Learned estimates of DFT results for possibly hypothetical materials (not simulated directly):

Task: estimate the ML-r²SCAN+rVV10 result for Al2FeSe3O in Pbcm (at T = 300 K).
Answer: median lifetime of heat-carrying phonons 16 ps

Q: What does ML-HSE06 give for C6H5Br3Te in C2/c?
A: The estimated E_g^SOC is 2.3 eV.